Values estimated by a neural network (not simulated directly):

compound, symmetry, theory, remark, result
Os₉S₂, "I4₁/amd, #141", ML-r2SCAN, -, plasma frequency 3.5 eV
"non-crystalline NTe (atomic ratio N:Te = 48:52, 2.725 g/cm3)", -, ML-r2SCAN, a learned potential made the glass, static dielectric constant 24
I4/mmm SrGa4(112) on F-43m GaN(111)A, -, ML-r2SCAN+rVV10 with HSE06 band edges, this method failed a lab check, electron barrier 0.9 eV
Hf₄Sb₃Te₂, "R3̄m, #166", ML-r2SCAN, -, bulk modulus 38 GPa